Machine-learning estimates, not calculations

Fm-3m calcium fluoride (110) with a Fddd scandium(III) sulfide (001) overlayer by ML-predicted r2SCAN+rVV10 → W_sep 0.89 J/m²
lithium(110)/PtCoO2(11−20) stack by ML-predicted r2SCAN+rVV10 (remark: this method has passed no lab check, and failed one on pairs that react) → W_sep 2.78 J/m²
P-3m1 platinum diselenide (0001) with a Pm-3n niobium-germanium(111) overlayer by ML-predicted r2SCAN+rVV10 → W_sep 2.41 J/m²
Pm-3m thallium bromide (100) with an I-42d CuBS2(101) overlayer by ML-predicted r2SCAN+rVV10 → W_sep 0.41 J/m²
P63/mmc hafnium(0001) with a Fd-3m LaMg2(111) overlayer by ML-predicted r2SCAN+rVV10 → W_sep 2.53 J/m²
Pm-3m YPt3(100) on Fm-3m Ag(111) by ML-predicted r2SCAN+rVV10 → W_sep 2.89 J/m²
Fm-3m Pb(110) on Pnma SrZrO3(001) by ML-predicted r2SCAN+rVV10 (remark: this method failed a lab check: work of separation) → W_sep 0.52 J/m²
R-3m PtCoO2(01-12) with a R-3m PtTe(0001) overlayer by ML-predicted r2SCAN+rVV10 → W_sep 0.92 J/m²
P-3m1 tantalum hemicarbide (0001) with a P42/mnm iridium oxide (110) overlayer by ML-predicted r2SCAN+rVV10 → W_sep 5.02 J/m²
Fm-3m strontium oxide (100) with an I-4 Zr3Te(100) overlayer by ML-predicted r2SCAN+rVV10 (remark: this method failed a lab check: work of separation) → W_sep 1.15 J/m²
P42/mnm molybdenum dioxide (100) with an I4/mcm pentamolybdenum trisilicide (110) overlayer by ML-predicted r2SCAN+rVV10 → W_sep 2.6 J/m²
Fd-3m LaNi2(110) on Cmcm FeAl6(100) by ML-predicted r2SCAN+rVV10 → W_sep 3.1 J/m²
Fm-3m zirconium dodecaboride (111) with a Pm-3m LaZn(111) overlayer by ML-predicted r2SCAN+rVV10 → W_sep 4.13 J/m²
P63mc aluminum nitride (10-10) with an Im-3m sodium(100) overlayer by ML-predicted r2SCAN+rVV10 (remark: this method failed a lab check: work of separation) → W_sep 0.98 J/m²
Cmcm TlI(001) on P21/c XeF3(11-1) by ML-predicted r2SCAN+rVV10 → W_sep 0.27 J/m²
P-3m1 discandium carbide (01-11) with a Pnma Cr3C(011) overlayer by ML-predicted r2SCAN+rVV10 → W_sep 3.78 J/m²
Pt(111) on Si-ended Mo3Si(110) (A15 structure) by ML-predicted r2SCAN+rVV10 (remark: this method has passed no lab check, and failed one on pairs that react) → W_sep 4.63 J/m²
Fm-3m LiH(100) on Fd-3m ZnGa2O4(110) by ML-predicted r2SCAN+rVV10 → W_sep 0.98 J/m²
Fm-3m potassium hydride (100) with a P63/mmc Zr3Al3C5(0001) overlayer by ML-predicted r2SCAN+rVV10 (remark: this method failed a lab check: work of separation) → W_sep 0.83 J/m²
P4mm lead titanate (100) with a P-6m2 zirconium monotelluride (10-11) overlayer by ML-predicted r2SCAN+rVV10 (remark: this method failed a lab check: work of separation) → W_sep 2.12 J/m²
I-42d AgGaSe2(101) on Fm-3m Li2Te(110) by ML-predicted r2SCAN+rVV10 → W_sep 0.59 J/m²
P-6m2 tungsten mononitride (10-10) with a Fm-3m silver(100) overlayer by ML-predicted r2SCAN+rVV10 → W_sep 1.38 J/m²
F-43m BeTe(100) on Pm-3m BaSnO3(100) by ML-predicted r2SCAN+rVV10 → W_sep 2.06 J/m²
NiAl(110) on Ti-ended PbTiO3(100) (tetragonal perovskite structure) by ML-predicted r2SCAN+rVV10 (remark: this method failed a lab check: a work of adhesion's change between two substrates) → W_sep 1.61 J/m²
I-42d cadmium tin arsenide (101) with a R-3m CuRhO2(10-14) overlayer by ML-predicted r2SCAN+rVV10 → W_sep 1.16 J/m²
I4/mmm Sr4P2O(101) on P21 Te2O5(001) by ML-predicted r2SCAN+rVV10 → W_sep 1.2 J/m²
Pm-3m barium stannate (100) with a Pna21 bismuth indate (010) overlayer by ML-predicted r2SCAN+rVV10 → W_sep 1.45 J/m²
Pmc21 AlInN2(100) [wurtzite (11-20)] with an I41/amd yttrium disilicide (001) overlayer by ML-predicted r2SCAN+rVV10 (remark: this method failed a lab check: work of separation) → W_sep 2.38 J/m²
I4/mcm W5Si3(100) on Pnma BaBr2(100) by ML-predicted r2SCAN+rVV10 (remark: this method failed a lab check: work of separation) → W_sep 0.72 J/m²
indium(101)/palladium silicide (10−11) stack by ML-predicted r2SCAN+rVV10 (remark: this method has passed no lab check, and failed one on pairs that react) → W_sep 1.94 J/m²
Fm-3m sodium chloride (110) with a Fm-3m niobium carbide (100) overlayer by ML-predicted r2SCAN+rVV10 (remark: this method failed a lab check: work of separation) → W_sep 0.41 J/m²
Fddd RuAl2(101) with a P-3m1 Rb2PtC2(10-10) overlayer by ML-predicted r2SCAN+rVV10 → W_sep 0.47 J/m²